Please note that all values here are machine-learned estimates of the indicated method's results, not actual calculations or measurements. Some random noise has been added.

The ML-predicted r2SCAN segregation energy (minimum dopant energy over interface sites minus its energy within the semiconductor) for a single niobium interstitial sitting between the V3Si film and the Ge(100) surface (remark: an idealized interface) is -3.22 eV.
According to ML-predicted r2SCAN, the best-site segregation energy (interface minus semiconductor interior) for an interface between Zr5Si3 and Si(111) containing one chromium atom in an interstitial position (remark: an idealized interface) equals -2.9 eV.
Q: What is the ML-predicted r2SCAN dopant segregation energy for the Cu_i defect at the plane of contact between V4As3 and Si(111) (remark: an idealized interface)? A: -1.23 eV.
The relaxed separation work (lower of the values for leaving the impurity on the film or on the substrate) for Ir(111) deposited over a sheet density of 4.6e14 silicon atoms per cm² on ReB2(10-10) (remark: this method has passed no lab check, and failed one on pairs that react), according to ML-predicted r²SCAN+rVV10, is 3.76 J/m².
In this work, the solute segregation energy (energy with the dopant at its preferred interface site less that with it in the semiconductor) for an interface between Hf2Ga3 and Si(110) containing one palladium atom in an interstitial position (remark: an idealized interface) at the ML-predicted r2SCAN level is -2.5 eV.
Result for a substitutional bismuth impurity at the antimony site neighboring a substitutional bromine impurity at the antimony site in zinc-blende GaSb, ML-predicted HSE06 level, binding energy (positive if they attract) (between neutral defects): 0.5 eV.
In the ML-predicted HSE06 description of Bi on the O site neighboring P on the O site in Si2N2O (Cmc21), the pair binding energy (energy released on pairing) for neutral defects is 0.35 eV.
For a film of Pt(001) on WO3(010) with an amount of chlorine equivalent to 1/2 ML at the interface (remark: this method failed a lab check: a work of adhesion's change between two substrates), ML-predicted r²SCAN+rVV10 gives the work of separation as 0.40 J/m².
With the ML-predicted HSE06 functional, the complex binding energy (> 0 is attractive) for neutral defects for the Al-Ta pair (Al_{i}–Ta_{i}) in diamond-cubic Ge works out to about 1.4 eV.
Entry for the Tl(0001)-on-NbB(111) interface carrying 1.38 ML of carbon (remark: this method has passed no lab check, and failed one on pairs that react): ML-predicted r²SCAN+rVV10 relaxed separation work (lower of the values for leaving the impurity on the film or on the substrate) = 1.0 J/m².
Applied to the (H_Si + W_Si) complex in Si, ML-predicted HSE06 gives the association energy (energy released on pairing) for neutral pair from neutral constituents as about 2.0 eV.
When the In(101)/MoB2(10-14) stack with 9.6e14 atoms/cm² of titanium between the layers (remark: this method has passed no lab check, and failed one on pairs that react) is treated with ML-predicted r²SCAN+rVV10, the relaxed separation work (lower of the values for leaving the impurity on the film or on the substrate) is about 3.0 J/m².
For Pt(001) in contact with O-terminated PdCoO2(0001) across an interface containing oxygen at a coverage of 0.45 ML (remark: this method has passed no lab check, and failed one on pairs that react), ML-predicted r²SCAN+rVV10 gives the relaxed film-substrate work of separation as 0.8 J/m².
